Formula; Symmetry; Case; Theory; Remark; Result
Zr2InGa8; P4/mmm, no. 123; -; ML-r2SCAN meta-GGA; -; predicted band gap 0.00 eV
SrSn2O3; Pnna, no. 52; -; ML-HSE06 hybrid DFT; -; predicted band gap 2.37 eV
CdP2; P4_32_12, no. 96; H interstitial; an ML model of the study of a defect (r2SCAN, against HSE06's band edges); further charges may be stable; defect's formation energy in mid-gap, under the growth that favours it 1.55 eV
CaAuScS3; Cmcm, no. 63; -; ML-GW (G0W0@HSE06); -; predicted band gap 2.50 eV
HfS2 monolayer contacted by Hf(0001); -; -; ML-r2SCAN+rVV10; -; unrelaxed work of separation 2.71 J/m²
cubic LiI(100)/zircon-type HfSiO4(101) heterostructure; -; -; ML-r2SCAN+rVV10 with HSE06 band edges; -; valence offset (film less substrate) 2.41 eV
film of Ru3Y on a-Al2O3; -; -; ML-r2SCAN meta-GGA; a learned potential made the glass; unrelaxed work of separation 2.55 J/m²
Sc; I4/mmm, no. 139; dilute La impurity; ML-r2SCAN meta-GGA; -; heat of solution from its element 0.60 eV
Sr11La4In9; Cmmm, no. 65; -; ML-r2SCAN meta-GGA; -; bulk modulus 28.9 GPa
CuHf7Zr8O32; I-42m, no. 121; -; ML-r2SCAN meta-GGA; -; shear modulus 52 GPa
Na3BP2; P2_1/c, no. 14; Se-on-P substitution; ML-r2SCAN with HSE06 band edges; further charges may be stable; transition level above valence band (0/-1) 2.07 eV
melt-quenched amorphous Se-Ta (8 at.% Ta, balance Se); -; -; ML-r2SCAN with HSE06's shift; "a learned potential made the glass; this method failed a lab check"; predicted Tauc gap 1.40 eV
LiZr2NbTe2O2; R-3m, no. 166; -; ML-DFT (PBEsol); -; predicted band gap 0.00 eV
Zn0.625Cd0.375Te/MgSe0.6875Te0.3125 on CdS0.6875Te0.3125(001); -; -; ML-HSE06 with spin–orbit coupling; this method failed a lab check; hole barrier from the first layer into the second 1.19 eV
Rb3CdO2; P21/c; -; ML-HSE06 hybrid DFT; -; electronic permittivity 3.26
melt-quenched amorphous Te-Ba-Se (21 at.% Ba and 15 at.% Se, balance Te); -; -; ML-r2SCAN with HSE06's shift; "a learned potential made the glass; this method failed a lab check"; predicted Tauc gap 1.02 eV
TaCuTe5; P-3m1, no. 164; -; ML-r2SCAN meta-GGA; -; energy of formation -0.18 eV/atom
BaPdS; I4/mmm; K on Ba's site; ML-r2SCAN+rVV10 with HSE06 band edges; further charges may be stable; transition level above valence band (0/-1) 0.06 eV
ZnAs2; P4_32_12, no. 96; -; ML-r2SCAN+rVV10; -; mean linear thermal expansion at 300 K 7.5 ppm/K
NbFeB; Pnma; (001) surface; ML-r2SCAN+rVV10; -; work function 4.17 eV
BeO; P6_3mc, no. 186; C-on-O substitution; ML-r2SCAN with HSE06 band edges; further charges may be stable; transition level above valence band (+1/0) 2.93 eV
Pt3Sn(111)/La2O3(0001) (A-type sesquioxide structure) interface; -; -; ML-r2SCAN+rVV10; this method failed a lab check; work of separation 1.07 J/m²
Ag2CdO4; I4_1/amd, no. 141; -; ML-r2SCAN meta-GGA; without LO-TO splitting; top optical phonon 605 cm-1
amorphous Si65Ge35 oxynitride with 26% N; -; -; ML-r2SCAN+rVV10; a learned potential made the glass; Young's modulus 92 GPa
PbZr0.25Ti0.75O3/NaTa0.5Sb0.5O3, coherently strained to (001)-oriented LaGaO3; -; -; an ML model of a dielectric-dependent hybrid with spin–orbit coupling; this method failed a lab check; electron barrier from the first layer into the second 1.16 eV
Sc2GeTe4; R-3m, no. 166; -; ML-r2SCAN meta-GGA; -; hole mass 0.57 m_e
cubic Na2S(110)/trigonal ZrS2(0001) heterostructure, fit 2; -; -; ML-r2SCAN+rVV10 with HSE06 band edges; -; valence offset (film less substrate) 0.67 eV
Er2HfO5; P4/mbm, no. 127; -; ML-r2SCAN meta-GGA; -; electronic permittivity 3.79
Rh(111)/WB(112) (α-MoB structure) interface; -; -; ML-r2SCAN+rVV10; this method failed a lab check; work of separation 4.87 J/m²
melt-quenched amorphous Se-Ge-As-In (27 at.% Ge, 22 at.% As and 12 at.% In, balance Se); -; -; ML-r2SCAN+rVV10; a learned potential made the glass; density 5.04 g/cm³
Ru(0001)/ZnO(11−20) (wurtzite structure) interface; -; -; ML-r2SCAN+rVV10 with HSE06 band edges; -; electron barrier 0.18 eV
In0.5Al0.5As0.5Sb0.5/AlAsSb (93.75% Sb), coherently strained to (001)-oriented In0.0625Ga0.9375Sb; -; -; ML-HSE06 with spin–orbit coupling; this method failed a lab check; electron barrier from the first layer into the second 0.53 eV